Estimated by a model fitted to DFT

{"compound": "monoclinic HfO2", "system": "complex of W on the Hf sublattice and one C atom in an interstitial position at nearest-neighbour separation", "method": "ML-predicted HSE06", "remark": "shallow levels aren't counted", "transition level above valence band (+6/+5) [eV]": 1.83}